Rough figures, taken from calculations and perturbed at random.

For vacancy-mediated Ag diffusion on the Ni sublattice in Ni, the binding energy of the solute-vacancy pair (positive when bound) at the approximate DFT (r2SCAN) level of theory is 0.27 eV.
With exchange and correlation described by approximate DFT (r2SCAN), the binding energy of the solute-vacancy pair (positive when bound) for vacancy-mediated Zn diffusion on the Rh sublattice in Rh is about -0.04 eV.
The value we adopt for the approximate DFT (r2SCAN) binding energy of the solute-vacancy pair (positive when bound) of Ru migration by the vacancy mechanism in Ag (Fm-3m, fcc, on Ag's site, paired with a vacancy of Ag) is about 0.02 eV.
In the approximate DFT (r2SCAN) description of vacancy-mediated Ni diffusion on the W sublattice in W, the binding energy of the solute-vacancy pair (positive when bound) is 0.30 eV.
Property: binding energy of the solute-vacancy pair (positive when bound); system: vacancy-mediated Cr diffusion on the Ru sublattice in Ru; approximate DFT (r2SCAN) value: about 0.0 eV.
Density functional theory with approximate DFT (r2SCAN) puts the binding energy of the solute-vacancy pair (positive when bound) for Ni migration by the vacancy mechanism in W (Im-3m, bcc, on W's site, paired with a vacancy of W) at 0.3 eV.
The approximate DFT (r2SCAN) prediction for the binding energy of the solute-vacancy pair (positive when bound) of Au migration by the vacancy mechanism in W (Im-3m, bcc, on W's site, paired with a vacancy of W) is about 0.88 eV.
Evaluating the binding energy of the solute-vacancy pair (positive when bound) for Ge migration by the vacancy mechanism in Ni (Fm-3m, fcc, on Ni's site, paired with a vacancy of Ni) with approximate DFT (r2SCAN) gives 0.3 eV.
Modelling Ni migration by the vacancy mechanism in Pt (Fm-3m, fcc, on Pt's site, paired with a vacancy of Pt) with approximate DFT (r2SCAN), one finds that the binding energy of the solute-vacancy pair (positive when bound) is about -0.01 eV.
The value we adopt for the approximate DFT (r2SCAN) binding energy of the solute-vacancy pair (positive when bound) of vacancy-mediated Al diffusion on the W sublattice in W is 0.27 eV.
Entry for Mn migration by the vacancy mechanism in Rh (Fm-3m, fcc, on Rh's site, paired with a vacancy of Rh): approximate DFT (r2SCAN) binding energy of the solute-vacancy pair (positive when bound) = 0.00 eV.
The short answer is that the approximate DFT (r2SCAN) binding energy of the solute-vacancy pair (positive when bound) for Ru migration by the vacancy mechanism in W (Im-3m, bcc, on W's site, paired with a vacancy of W) is about 0.43 eV.
If approximate DFT (r2SCAN) is used for vacancy-mediated Au diffusion on the Rh sublattice in Rh, the resulting binding energy of the solute-vacancy pair (positive when bound) is 0.2 eV.
